Rough figures, taken from calculations and perturbed at random

crystal  case  theory  result
polar orthorhombic HfO2  Mg on Hf's site next to a vacancy of O  approximate HSE06  binding energy (positive if they attract) (Mg_Hf(-2) + v_O(+2) → Mg_Hf–v_O(0)) 1.4 eV
4H-SiC  nearest-neighbor pair of interstitial H and substitutional Si on the C sublattice  approximate HSE06  binding energy for E_F pinned at the conduction band's bottom 0.21 eV